Estimates, from a fitted model

monoclinic AlTeS$_{2}$Cl$_{5}$O$_{2}$ (P2$_{1}$/c), ML-estimated fundamental band gap: 3.91 eV (RT)

> what's the room-temperature ML-estimated band gap of RbSr$_{2}$ScO$_{4}$?
5.37 electronvolts

Short answer: ML-estimated bandgap of NaV$_{2}$B$_{3}$O$_{10}$ is 2.8 electron volts.

"orthorhombic NaLu$_{7}$S$_{11}$ [Cmce]","ML-estimated band gap E_g","3.20 electron volts"